Values estimated by a neural network for known or invented materials:

Ti4InBi in Cmmm
functional: ML-r2SCAN
Fermi-level density of states: 0.75 per eV per atom

VAmO4 in Fddd
functional: ML-r2SCAN
predicted band-gap energy (incl. SOC): 0.28 eV

TiVReFe in R3m
functional: ML-r2SCAN
interband contribution to ε2 at 1 eV: 48.1

HgZn3Se4 in P-43m
functional: ML-r2SCAN+rVV10 and r2SCAN
magnitude of dh: 0.01 pC/N